Approximate values from a learned model for possibly hypothetical materials (not first-principles results)

ML-r2SCAN predicts that HfH2 on Si(111), with segregated Sb has an interfacial energy of 0.96 J/m2. ML-r2SCAN gives a solid solution of zirconium in titanium at a temperature of 400 K a ΔG_seg (bulk → GB) of -0.17 eV.